Machine-learning estimates, not calculations

At the ML-estimated r2SCAN+rVV10 level, TaB2(10-11) [P6/mmm] deposited on InAs(110) [F-43m] (remark: this method failed a lab check: work of separation) shows a work of separation of 1.26 J/m².
According to ML-estimated r2SCAN+rVV10, YPt3(111) [Pm-3m] deposited on ZnSe(110) [F-43m] (remark: this method failed a lab check: work of separation) has a work of separation of 1.38 J/m².